Estimated by a model fitted to DFT

| formula | space group | case | method | remark | result |
|---|---|---|---|---|---|
| alumina (Al₂O₃) | #167 | Sbᵢ migration, corundum, q = +1 | ML-DFT-r2SCAN | - | migration barrier 2.05 eV |
| Ga2O3 | C2/m | Mo migration by the interstitial mechanism, β-phase, charge +3 | ML-estimated DFT-r2SCAN | - | migration barrier 1.41 eV |
| HZO (HfZrO₄) | #7 | Sb–Sc complex (Sb_{Hf}–Sc_{Hf}), alloy in an ordered configuration | surrogate DFT-HSE06 | - | binding energy (positive if they attract) (Fermi level at the conduction band's bottom) -0.04 eV |
| gallium antimonide (GaSb) | #216 | diffusion of Ga-site Sn via Ga vacancies, zinc-blende, q = -1 | estimated DFT-HSE06 | - | migration barrier 1.78 eV |
| hafnium silicate (HfSiO₄) | #141 | Ruᵢ migration, zircon-type, q = 0 | estimated DFT-r2SCAN | - | migration barrier 0.99 eV |
| ZrSiO4 | I41/amd | Br migration by the interstitial mechanism, zircon-type, charge +1 | ML-DFT-r2SCAN | - | migration barrier 0.32 eV |
| ZrO2 | P42/nmc | Pt migration by the interstitial mechanism, tetragonal, charge 0 | ML-DFT-r2SCAN | - | migration barrier 1.52 eV |
| monoclinic HfO2 | P21/c | Y on Hf's site next to interstitial Li | ML-estimated DFT-HSE06 | shallow levels aren't counted | transition level above valence band (-1/-2) 5.6 eV |
| rutile titanium dioxide | #136 | Li–N complex (Li_{Ti}–Nᵢ) | surrogate DFT-HSE06 | shallow levels aren't counted | transition level above valence band (-1/-2) 1.79 eV |
| molybdenum disulfide (MoS₂) | #194 | Clᵢ migration, bulk 2H, q = -1 | surrogate DFT-HSE06 | - | migration barrier 0.94 eV |
| CuAu-I ordered InGaAs₂ | - | C–Zr complex (C_{As}–Zr_{In}), alloy in an ordered configuration | estimated DFT-HSE06 | - | binding energy (positive if they attract) (between neutral defects) 1 eV |
| BN | F-43m | W on B's site next to interstitial Be | ML-estimated DFT-HSE06 | shallow levels aren't counted | transition level above valence band (+3/+2) 2.39 eV |
| beta-Si3N4 | P63/m | P on Si's site next to Sn on Si's site | ML-DFT-HSE06 | - | binding energy (positive if they attract) (P_Si(-1) + Sn_Si(-2) → P_Si–Sn_Si(-3)) -0.05 eV |
| diamond cubic silicon | #227 | Mn–N complex (Mnᵢ–Nᵢ) | estimated DFT-HSE06 | shallow levels aren't counted | transition level above valence band (+1/0) 0.6 eV |
| IGZO (InGaZnO₄) | #10 | Zr–Ga complex (Zr_{Ga}–Gaᵢ), alloy in an ordered configuration | surrogate DFT-HSE06 | - | binding energy (positive if they attract) (Zr_Ga(+1) + Ga_i(+1) → Zr_Ga–Ga_i(+2)) -0.16 eV |
| 4H-silicon carbide | - | Au–Mg complex (Au_{Si}–Mg_{Si}) | ML-estimated DFT-HSE06 | shallow levels aren't counted | transition level above valence band (-1/-2) 1.23 eV |
| alpha-quartz silica | #154 | C–K complex (C_{Si}–K_{Si}) | ML-estimated DFT-HSE06 | shallow levels aren't counted | transition level above valence band (-1/-2) 3.36 eV |
| wurtzite aluminum nitride | #186 | Re–vacancy complex (Re_{Al}–V_{Al}) | ML-DFT-HSE06 | shallow levels aren't counted | transition level above valence band (-2/-3) 4.84 eV |
| rutile tin dioxide | - | Li–Y complex (Li_{Sn}–Y_{Sn}) | ML-estimated DFT-HSE06 | - | binding energy (positive if they attract) (Fermi level at the valence band's top) 1.48 eV |
| α-germanium | - | Al–Te complex (Al_{Ge}–Te_{Ge}) | estimated DFT-HSE06 | - | binding energy (positive if they attract) (between neutral defects) 1.59 eV |
| cadmium telluride (CdTe) | #216 | Taᵢ migration, zinc-blende, q = +3 | ML-DFT-r2SCAN | - | migration barrier 1.09 eV |
| A-type lanthanum oxide | - | C–Fe complex (C_{La}–Fe_{La}) | ML-estimated DFT-HSE06 | shallow levels aren't counted | transition level above valence band (+4/+3) 0.37 eV |
| bixbyite indium oxide | - | Ti–Fe complex (Ti_{In}–Feᵢ) | surrogate DFT-HSE06 | - | binding energy (positive if they attract) (between neutral defects) 0.15 eV |
| zinc-blende InP | F-43m | Ga on P's site next to La on In's site | ML-predicted DFT-HSE06 | shallow levels aren't counted | transition level above valence band (-1/-2) 1.24 eV |
| hexagonal gallium nitride | - | Hf–Ti complex (Hf_{Ga}–Ti_{Ga}) | estimated DFT-HSE06 | - | binding energy (positive if they attract) (Fermi level at mid-gap) -0.35 eV |
| CaF2 | Fm-3m | Si migration by the interstitial mechanism, fluorite-type, charge +2 | surrogate DFT-r2SCAN | - | migration barrier 1.5 eV |
| YAG (Y₃Al₅O₁₂) | #230 | Sᵢ migration, garnet, q = +2 | surrogate DFT-HSE06 | - | migration barrier 1.32 eV |
| wurtzite ZnO | P63mc | Cu on Zn's site next to interstitial Fe | ML-predicted DFT-HSE06 | - | binding energy (positive if they attract) (Cu_Zn(0) + Fe_i(+2) → Cu_Zn–Fe_i(+2)) 0.57 eV |
| zinc blende SiGe | - | Sn–C complex (Sn_{Ge}–Cᵢ), alloy in an ordered configuration | estimated DFT-HSE06 | shallow levels aren't counted | transition level above valence band (+1/0) 0.15 eV |
| 2H-tungsten disulfide | - | Al–F complex (Al_{W}–F_{S}) | ML-DFT-HSE06 | - | binding energy (positive if they attract) (between neutral defects) 2.13 eV |
| cubic diamond (carbon) | - | Pd–Cr complex (Pd_{C}–Crᵢ) | ML-DFT-HSE06 | shallow levels aren't counted | transition level below conduction band (0/-1) 1.08 eV |
| cobalt disilicide (CoSi₂) | #225 | diffusion of Si-site Mn via Si vacancies, fluorite-type | ML-DFT-r2SCAN | - | migration barrier 1.89 eV |